monoclinic niobium pentoxide (C2/m), W at the Nb position (W_Nb)
functional: ML-HSE06 hybrid DFT
remark: further charges may be stable
(0/1-) charge transition level above the VBM: 3.81 eV

Ba2SrWO6 (C2/m), Ni on W's site
functional: ML-r2SCAN with HSE06 band edges
remark: further charges may be stable
(0/1-) charge transition level above the VBM: 1.30 eV

KErO2 (R-3m), N on O's site
functional: ML-r2SCAN with HSE06 band edges
remark: further charges may be stable; 4f levels left out
(0/1-) charge transition level above the VBM: 2.52 eV

monoclinic YWN3 (C2/c), Ta at the W position (Ta_W)
functional: ML-r2SCAN with HSE06 band edges
remark: further charges may be stable
(0/1-) charge transition level above the VBM: 0.60 eV

PdN2S2 (C2/m), Pd vacancy
functional: ML-r2SCAN+rVV10 with HSE06 band edges
remark: further charges may be stable
(0/1-) charge transition level above the VBM: 1.57 eV

orthorhombic Sr2GaAlSe5 (Cmc2_1), N at the Se position (N_Se)
functional: ML-DD-RSH-CAM
remark: further charges may be stable
(0/1-) charge transition level above the VBM: 1.38 eV

monoclinic ScUTl6Pb2S15 (P2_1/c), vacancy on the S sublattice (V_S)
functional: ML-HSE06 hybrid DFT
remark: further charges may be stable
(0/1-) charge transition level above the VBM: 1.06 eV

Ga3AlSb4 (P-43m), Mg on Ga's site
functional: ML-r2SCAN+rVV10 with HSE06 band edges
remark: further charges may be stable
(0/1-) charge transition level above the VBM: 0.01 eV

rhombohedral BaZn(CO3)2 (R-3c), Ba-on-Zn antisite (Ba_Zn)
functional: ML-DD-RSH-CAM
remark: further charges may be stable
(0/1-) charge transition level above the VBM: 6.66 eV

monoclinic boron disulfide (P2_1/c), As at the S position (As_S)
functional: ML-DD-RSH-CAM
remark: further charges may be stable
(0/1-) charge transition level above the VBM: 2.78 eV

tetragonal InAlAs2 (I-42d), B at the In position (B_In)
functional: ML-HSE06 hybrid DFT
remark: further charges may be stable
(0/1-) charge transition level above the VBM: 1.79 eV

tetragonal Ag2HgCl4 (I-4), Ag-on-Cl antisite (Ag_Cl)
functional: ML-HSE06 hybrid DFT
remark: further charges may be stable
(0/1-) charge transition level above the VBM: 1.99 eV

orthorhombic Sr4Ni3O10 (Pbca), vacancy on the Ni sublattice (V_Ni)
functional: ML-r2SCAN with HSE06 band edges
remark: further charges may be stable
(0/1-) charge transition level above the VBM: 1.41 eV

tetragonal CdZnTe2 (I-42d), Li at the Zn position (Li_Zn)
functional: ML-HSE06 hybrid DFT
remark: further charges may be stable
(0/1-) charge transition level above the VBM: 0.03 eV

tetragonal lutetium oxyfluoride (P4/nmm), Mg at the Lu position (Mg_Lu)
functional: ML-HSE06 hybrid DFT
remark: further charges may be stable
(0/1-) charge transition level above the VBM: 0.69 eV

SrMg2As2 (P-3m1), C on As's site
functional: ML-r2SCAN+rVV10 with HSE06 band edges
remark: further charges may be stable
(0/1-) charge transition level above the VBM: 0.46 eV

orthorhombic calcium metaniobate (Pbcn), H interstitial (H_i)
functional: ML-r2SCAN with HSE06 band edges
remark: further charges may be stable
(0/1-) charge transition level above the VBM: 4.51 eV

triclinic LaAgC2S3O3 (P-1), vacancy on the O sublattice (V_O)
functional: ML-HSE06 hybrid DFT
remark: further charges may be stable
(0/1-) charge transition level above the VBM: 2.69 eV

Hf2N2Se (P-3m1), N on Se's site
functional: ML-HSE06 hybrid DFT
remark: further charges may be stable
(0/1-) charge transition level above the VBM: 0.00 eV

tetragonal boron phosphate (I-4), H at the O position (H_O)
functional: ML-HSE06 hybrid DFT
remark: further charges may be stable
(0/1-) charge transition level above the VBM: 5.33 eV

rhombohedral aluminum fluoride (R-3c), Nb at the Al position (Nb_Al)
functional: ML-HSE06 hybrid DFT
remark: further charges may be stable
(0/1-) charge transition level above the VBM: 8.68 eV

ScBO3 (R-3c), Mn on Sc's site
functional: ML-r2SCAN with HSE06 band edges
remark: further charges may be stable
(0/1-) charge transition level above the VBM: 3.40 eV

trigonal Li4P2Se6 (P-3m1), Cl at the Se position (Cl_Se)
functional: ML-DD-RSH-CAM
remark: further charges may be stable
(0/1-) charge transition level above the VBM: 1.55 eV

orthorhombic CrAgGeO6 (Pmma), C at the O position (C_O)
functional: ML-HSE06 hybrid DFT
remark: further charges may be stable
(0/1-) charge transition level above the VBM: 1.32 eV

SrMgSbF (P4/nmm), S on F's site
functional: ML-HSE06 hybrid DFT
remark: further charges may be stable
(0/1-) charge transition level above the VBM: 0.38 eV

cubic Ra2InNbO6 (Fm-3m), C at the O position (C_O)
functional: ML-r2SCAN with HSE06 band edges
remark: further charges may be stable
(0/1-) charge transition level above the VBM: 2.79 eV

orthorhombic perovskite lanthanum chromite, H interstitial (H_i)
functional: ML-r2SCAN with HSE06 band edges
remark: further charges may be stable
(0/1-) charge transition level above the VBM: 3.25 eV

orthorhombic KCuS (Pnma), As at the S position (As_S)
functional: ML-HSE06 hybrid DFT
remark: further charges may be stable
(0/1-) charge transition level above the VBM: 1.69 eV

tetragonal Ca3Zr2O7 (I4/mmm), N at the O position (N_O)
functional: ML-r2SCAN with HSE06 band edges
remark: further charges may be stable
(0/1-) charge transition level above the VBM: 1.73 eV

monoclinic CdZnSe2 (Cm), N at the Se position (N_Se)
functional: ML-HSE06 hybrid DFT
remark: further charges may be stable
(0/1-) charge transition level above the VBM: 0.06 eV

monoclinic Be3TeO2 (Cc), Te-on-Be antisite (Te_Be)
functional: ML-HSE06 hybrid DFT
remark: further charges may be stable
(0/1-) charge transition level above the VBM: 2.24 eV

tetragonal MgGa2GeN4 (I-42m), C at the N position (C_N)
functional: ML-r2SCAN with HSE06 band edges
remark: further charges may be stable
(0/1-) charge transition level above the VBM: 1.80 eV